crystal & space group & theory & imaginary dielectric function ε$_2$ (interband only) at 2 eV \\
\hline
Al$_2$Zn$_3$Ga$_2$Fe$_7$Ni$_6$ & P4bm & ML-r²SCAN & 18 \\
BaNi$_4$Ga$_6$ & Pmn2$_1$ & ML-r²SCAN & 19 \\
Dy9Y6Mg35In12Ni8 & C2/m & ML-r²SCAN & 20 \\
La$_5$Ir$_2$Au$_5$ & C2/m & ML-r²SCAN & 15 \\
La$_4$Zr$_{14}$Cu$_8$Ir$_9$ & Pmm2 & ML-r²SCAN & 19 \\
Sr$_2$Mg$_2$ScGa$_3$Pt$_3$ & P4/mbm & ML-r²SCAN & 16 \\
Ta2Ga2Ge & C2/c & ML-r²SCAN & 22 \\
Zr4C2BiS & P-6m2 & ML-r²SCAN & 16 \\
Y$_2$MgPd$_3$In$_4$ & P-4m2 & ML-r²SCAN & 10 \\
Tb$_4$RhPS$_2$ & P2/m & ML-r²SCAN & 7 \\
La3Au2Sb4 & C2/m & ML-r²SCAN+rVV10 & 18 \\
Hf$_6$GaBi$_2$ & P-62m & ML-r²SCAN & 24 \\
Ir3Rh4As4 & Immm & ML-r²SCAN & 23 \\
MnFeAl$_3$ & Pmc2$_1$ & ML-r²SCAN & 22 \\
Sr3La3In3Co3As4Rh7 & F-43m & ML-r²SCAN & 17 \\
BaCoIn$_3$ & Pm-3m & ML-r²SCAN & 25 \\
Ni$_2$CuGa & P4/mmm & ML-r²SCAN & 18 \\
Ca$_{15}$Fe$_8$Ni$_{10}$Sb$_3$Pt$_6$ & Amm2 & ML-r²SCAN & 16 \\
Ag8SnGe7Ru16 & I-4m2 & ML-r²SCAN & 21 \\
Pt2Ni & Cmcm & ML-r²SCAN & 25 \\
WCrB$_2$ & I-4m2 & ML-r²SCAN & 27 \\
MnSnGe & P6$_3$/mmc & ML-r²SCAN & 27 \\
tetragonal intermetallic PrCu4Au8 & I4/mmm, #139 & ML-r²SCAN & 11 \\
Sc$_2$HfRu & Cmcm & ML-r²SCAN & 19 \\
NiSn$_8$HgPd$_6$ & P-6m2 & ML-r²SCAN & 21 \\
Sr$_2$Ga$_3$Co$_4$Ni$_4$BiPd$_6$ & C2/m & ML-r²SCAN & 19 \\
AuPAl4 & I41/amd & ML-r²SCAN & 13 \\
NbPt$_6$Cu & P4/mmm & ML-r²SCAN & 41 \\
LuMn$_8$Fe$_6$Si$_4$Ge$_2$ & P-4m2 & ML-r²SCAN & 22 \\
Sr$_2$Pd$_2$Pt & Immm & ML-r²SCAN & 12 \\
Al$_2$MgCu$_2$ & Immm & ML-r²SCAN & 28 \\
Rh$_4$Ag$_3$ & I4/mmm & ML-r²SCAN & 23 \\